Compound & Space group & System & Theory & Remark & Result \\
\hline
Ir$_{6}$MnMo & P4/mmm, tetragonal & - & ML-r2SCAN meta-GGA & - & incompressibility 322 GPa \\
NiIrB & P4/mbm, tetragonal & - & ML-r2SCAN, quasi-harmonic to first order & - & average linear CTE at room temperature (r2SCAN) 8.0 ppm/°C \\
UPaK$_{2}$S$_{6}$ & P4/mmm, tetragonal & (221) face & ML-r2SCAN+rVV10 & - & ionization potential (IP) 5.29 eV \\
Nb3Au2 on GaP(110) & - & - & ML-r2SCAN with HSE06 band edges & this method failed a lab check & Schottky barrier Φ$_{n}$ 1.24 eV \\
amorphous SiO$_{2}$/HfO$_{2}$ with a mixed-oxide dipole layer (75% Lu, 25% P) & - & - & ML-r2SCAN meta-GGA & a learned potential made the glass; this method failed a lab check; the HfO2 is largely crystalline & ΔVt -0.247 V \\
Pnma Cs2S(001) on P63mc InN(10-10) & - & - & ML-r2SCAN+rVV10 with HSE06 band edges & - & valence band offset (Cs$_{2}$S relative to InN) 0.05 eV \\
NiAgF$_{4}$ & P2$_{1}$/c, monoclinic & - & ML-PBEsol+U & - & ε$_{s}$ 7.1 \\
Ru$_{3}$Pd$_{2}$Ir$_{3}$Ba$_{6}$ & Fd-3m, cubic & (110) face & ML-DFT (PBEsol) & - & γ$_{surf}$ 0.71 J/m^2 \\